Pt8Ga2As (#25) / ML-r2SCAN meta-GGA / least unscreened plasma energy over polarisations 2.7 eV
Ti4GeSiC2 (#187) / ML-r2SCAN meta-GGA / least unscreened plasma energy over polarisations 3.3 eV
GdMg2Ir (I4/mcm) / ML-r2SCAN meta-GGA / least unscreened plasma energy over polarisations 2.9 eV
NiCo4Zn2As (#123) / ML-r2SCAN meta-GGA / least unscreened plasma energy over polarisations 3.0 eV
La2PtMn (#26) / ML-r2SCAN meta-GGA / least unscreened plasma energy over polarisations 1.7 eV
Nd5Ni21C4 (#191) / ML-r2SCAN meta-GGA / least unscreened plasma energy over polarisations 1.7 eV
Zr2NbZn4Co2Pt3 (#8) / ML-r2SCAN meta-GGA / least unscreened plasma energy over polarisations 2.1 eV
Ti2Ni3Ge2Se3 (#25) / ML-r2SCAN meta-GGA / least unscreened plasma energy over polarisations 0.8 eV
LaIrGa (Pnma) / ML-r2SCAN meta-GGA / least unscreened plasma energy over polarisations 2.5 eV
Sr2RuCuN (P4/mmm) / ML-r²SCAN+rVV10 / least unscreened plasma energy over polarisations 2.6 eV
Mg3Ta2GaAgPd (#2) / ML-r2SCAN meta-GGA / least unscreened plasma energy over polarisations 3.1 eV
HfCo6Ga6 (#71) / ML-r2SCAN meta-GGA / least unscreened plasma energy over polarisations 2.1 eV